We used a machine-learned model to estimate what the named method would give for every value below; these are not calculations or measurements. Some random noise has been added.

This section concerns Pd(111) on baddeleyite-type HfO2(111) with 4.1e14 atoms/cm² of chromium where the two meet (remark: this method failed a lab check: a work of adhesion's change between two substrates), whose relaxed separation energy per unit area in ML-predicted r2SCAN+rVV10 is 1.46 J/m^2.
What does ML-predicted r2SCAN give for the relaxed work of separation (impurity left on the energetically preferred surface) of PtCoO2(01-12) covered first with 7.7e14 atoms/cm² of fluorine and then with Pd(111) (remark: not checked against measurements)? 1.7 J/m^2.
The ML-predicted r2SCAN+rVV10 number for the work of adhesion (energy per area to part the interface into relaxed surfaces, leaving the impurity where the energy is lower) of Al(001)/HfSi2(111) with a sheet density of 3.9e14 carbon atoms per cm² between film and substrate (remark: this method has passed no lab check, and failed one on pairs that react) is 1.8 J/m^2.
Within the ML-predicted r2SCAN approximation, the relaxed separation work (lower of the values for leaving the impurity on the film or on the substrate) for an interface holding 8.2 silicon atoms per square nanometre between Cu(111) and baddeleyite-type HfO2(111) (remark: not checked against measurements) takes the value 0.48 J/m^2.
In the case of CuAu(101) on Nb2C(01-11) with 7.5 atoms/nm² of carbon trapped beneath the film (remark: this method has passed no lab check, and failed one on pairs that react), the relaxed interfacial work of separation from ML-predicted r2SCAN+rVV10 is 2.6 J/m^2.
The relaxed work of separation (impurity left on the energetically preferred surface) that ML-predicted r2SCAN+rVV10 assigns to the La(111)/B-ended ZrB2(0001) interface after the addition of zirconium at 1.14 monolayer coverage (remark: this method has passed no lab check, and failed one on pairs that react) is about 3.3 J/m^2.
[ML-predicted r2SCAN+rVV10] The work of separation (relaxed separated slabs minus the joined interface, per unit area, with the impurity on its preferred side) for a film of Ta(110) on Ti5Si3(10-10) with 13.2 atoms of hydrogen per square nanometre at the interface (remark: this method has passed no lab check, and failed one on pairs that react) is 3.2 J/m^2.
ML-predicted r2SCAN+rVV10 | W2C(111) coated with Tl(0001), with silicon at a dose of 6.1e14 cm^-2 at the boundary (remark: this method has passed no lab check, and failed one on pairs that react) | interfacial work of separation (both surfaces relaxed, impurity retained by the one that binds it more strongly) | 1.2 J/m^2
In the case of the Pt3Sn(111)/PbO(001) interface after the addition of chlorine at an areal density of 7.6 nm^-2 (remark: this method failed a lab check: a work of adhesion's change between two substrates), the relaxed work of separation (cost per unit area of detaching the film, with the impurity on the more favourable face) from ML-predicted r2SCAN+rVV10 is 0.6 J/m^2.
